Estimates, from a fitted model

# ML-estimated highest optical mode frequency [THz]; ML-estimated volume per atom [Å³]; ML-estimated linear thermal expansion coefficient [10⁻⁶/K]
LaAl3B4O12, 41 9.3 7.2
In2TeS2, 9.9 30 7.7
YV2O5, 25 11.7 10
Na3NiVCO7, 41 11.9 18
CeN3O6, 46 13.7 24
YRhC2, 37 13.1 9
Cs2Sc2O6, 24 16.8 17
K2MgTa2O7, 26 13.5 10
Mg2As1.7P0.3O7, 33 11.7 6.9
NaTeBrO4, 24 16.9 29
KN8, 65 14.7 38
Rh2Ti0.75Mn0.25Al (Fm-3m, #225), 10 14.1 10
GePS3 (C2/m, #12), 16 23 15
Al0.97F0.03, 10 16.7 21
CaHfF6 (Fm-3m), 19 18.5 -0.8
AuCS, 41 18.5 18